Estimates for ideal, clean interfaces

ML-predicted r²SCAN+rVV10 predicts that Pm-3m Pd3Sn(111) on P-6m2 MoC(10-10) has a W_sep of 3.23 J m⁻². ML-predicted r²SCAN+rVV10 predicts that P-3m1 TiTe2(0001) on Pm-3m SrMg(111) has a W_sep of 1.38 J m⁻². ML-predicted r²SCAN+rVV10 gives Pnma YFeO3(100) on F-43m ScPtSb(110) a W_sep of 1.95 J m⁻². ML-predicted r²SCAN+rVV10 predicts that P21/m Nb2Se3(10-1) on P-3m1 PtTe2(0001) has a W_sep of 0.38 J m⁻².